| Compound | Method | Remark | Result |
|---|---|---|---|
| CuAlSe2(110) [I-42d]/GeO2(10-11) [P3121] heterointerface | ML-r²SCAN+rVV10 with HSE06 band edges | - | ΔE_v (CuAlSe2 relative to GeO2) 3.39 eV |
| NaTmS2(0001) [R-3m]/Ge(100) [Fd-3m] heterointerface, lattice match 2 | ML-r²SCAN+rVV10 with HSE06 band edges | 4f levels left out | ΔE_v (NaTmS2 relative to Ge) -1.31 eV |
| P3221 SiO2(10-10) on Pnma Ca3SiO(001) | ML-r²SCAN+rVV10 with HSE06 band edges | - | ΔE_v (SiO2 relative to Ca3SiO) -5.44 eV |
| MgI2(0001) [P-3m1]/LiCl(100) [Fm-3m] heterointerface | ML-r²SCAN+rVV10 with HSE06 band edges | - | ΔE_v (MgI2 relative to LiCl) 1.24 eV |
| BaGeF6(11-20) [R-3m]/CuInSe2(110) [I-42d] heterointerface | ML-r²SCAN+rVV10 with HSE06 band edges | - | ΔE_v (BaGeF6 relative to CuInSe2) -5.60 eV |
| Cc Cu2SiSe3(010) on I-42d CuAlTe2(110) | ML-r²SCAN+rVV10 with HSE06 band edges | - | ΔE_v (Cu2SiSe3 relative to CuAlTe2) 0.10 eV |
| Cmcm CsCuO(100) on P42/mnm MnO2(100) | ML-r²SCAN+rVV10 with HSE06 band edges | - | ΔE_v (CsCuO relative to MnO2) 1.09 eV |
| Cu2CdSnTe4(101) [I-42m]/KNdS2(10-14) [R-3m] heterointerface | ML-r²SCAN+rVV10 with HSE06 band edges | 4f levels left out | ΔE_v (Cu2CdSnTe4 relative to KNdS2) 1.38 eV |
| P3121 GaAsO4(01-12) on P4/nmm BaHfN2(001) | ML-r²SCAN+rVV10 with HSE06 band edges | - | ΔE_v (GaAsO4 relative to BaHfN2) -3.81 eV |
| CuBr(111)B [F-43m]/Si(110) [Fd-3m] heterointerface | ML-r²SCAN+rVV10 with HSE06 band edges | - | ΔE_v (CuBr relative to Si) -0.34 eV |
| LiCl(100) [Fm-3m]/Cu2ZnSnSe4(100) [I-4] heterointerface | ML-r²SCAN+rVV10 with HSE06 band edges | - | ΔE_v (LiCl relative to Cu2ZnSnSe4) -1.93 eV |
| InS(010) [Pnnm]/YCuO2(11-22) [P63/mmc] heterointerface, lattice match 2 | ML-r²SCAN+rVV10 with HSE06 band edges | - | ΔE_v (InS relative to YCuO2) 0.34 eV |
| P4/nmm SrHCl(001) on F-43m GaAs(111)B | ML-r²SCAN+rVV10 with HSE06 band edges | - | ΔE_v (SrHCl relative to GaAs) -2.38 eV |
| CdSe(11-20) [P63mc]/C(110) [Fd-3m] heterointerface | ML-r²SCAN+rVV10 with HSE06 band edges | - | ΔE_v (CdSe relative to C) 0.00 eV |
| R-3 CaPtF6(01-12) on Fm-3m SrO(100) | ML-r²SCAN+rVV10 with HSE06 band edges | - | ΔE_v (CaPtF6 relative to SrO) -2.93 eV |
| Y6WO12(11-20) [R-3]/BeO(0001)B [P63mc] heterointerface, lattice match 2 | ML-r²SCAN+rVV10 with HSE06 band edges | - | ΔE_v (Y6WO12 relative to BeO) 1.23 eV |
| Ba2ZnN2(001) [I4/mmm]/ZnGeAs2(100) [I-42d] heterointerface | ML-r²SCAN+rVV10 with HSE06 band edges | - | ΔE_v (Ba2ZnN2 relative to ZnGeAs2) -0.25 eV |
| Pnma LaAsTe(100) on P43212 Y2Ge2O7(001) | ML-r²SCAN+rVV10 with HSE06 band edges | - | ΔE_v (LaAsTe relative to Y2Ge2O7) 4.74 eV |
| I41/a BaWO4(101) on Fm-3m BaTe(100) | ML-r²SCAN+rVV10 with HSE06 band edges | - | ΔE_v (BaWO4 relative to BaTe) -3.48 eV |
| MgSc2S4(100) [Fd-3m]/RbCl(100) [Fm-3m] heterointerface | ML-r²SCAN+rVV10 with HSE06 band edges | - | ΔE_v (MgSc2S4 relative to RbCl) 1.18 eV |
| F-43m ZnS(111)A on P3221 SiO2(10-10) | ML-r²SCAN+rVV10 with HSE06 band edges | - | ΔE_v (ZnS relative to SiO2) 2.25 eV |
| LaOF(001) [P4/nmm]/GaN(10-10) [P63mc] heterointerface | ML-r²SCAN+rVV10 with HSE06 band edges | - | ΔE_v (LaOF relative to GaN) -1.23 eV |
| LiO(0001) [P63/mmc]/K3P(0001) [P63/mmc] heterointerface | ML-r²SCAN+rVV10 with HSE06 band edges | - | ΔE_v (LiO relative to K3P) -1.69 eV |
| SiO2(100) [I-42d]/LuN(100) [Fm-3m] heterointerface, lattice match 2 | ML-r²SCAN+rVV10 with HSE06 band edges | - | ΔE_v (SiO2 relative to LuN) -3.84 eV |
| KMgH3(110) [Pm-3m]/Hf2N2S(01-11) [P-3m1] heterointerface | ML-r²SCAN+rVV10 with HSE06 band edges | - | ΔE_v (KMgH3 relative to Hf2N2S) -1.53 eV |
| Li2O(111) [Fm-3m]/Ba2PCl(0001) [R-3m] heterointerface, lattice match 2 | ML-r²SCAN+rVV10 with HSE06 band edges | - | ΔE_v (Li2O relative to Ba2PCl) -0.56 eV |
| Ia-3 La2O3(110) on Fd-3m Ge(110), fit 2 | ML-r²SCAN+rVV10 with HSE06 band edges | - | ΔE_v (La2O3 relative to Ge) -3.49 eV |
| AlSb(110) [F-43m]/HfO2(001) [P42/nmc] heterointerface, lattice match 2 | ML-r²SCAN+rVV10 with HSE06 band edges | - | ΔE_v (AlSb relative to HfO2) 4.41 eV |
| Ga4GeO8(001) [C2/m]/Cu3NbS4(100) [P-43m] heterointerface | ML-r²SCAN+rVV10 with HSE06 band edges | - | ΔE_v (Ga4GeO8 relative to Cu3NbS4) -2.99 eV |
| R-3m YOF(0001) on P63/m Si3N4(11-20) | ML-r²SCAN+rVV10 with HSE06 band edges | - | ΔE_v (YOF relative to Si3N4) -1.57 eV |
| C2/c Ta2O5(100) on R-3c Al2O3(0001) | ML-r²SCAN+rVV10 with HSE06 band edges | - | ΔE_v (Ta2O5 relative to Al2O3) -0.53 eV |
| Sb2S3(100) [Pnma]/SnO2(100) [P42/mnm] heterointerface | ML-r²SCAN+rVV10 with HSE06 band edges | - | ΔE_v (Sb2S3 relative to SnO2) 2.47 eV |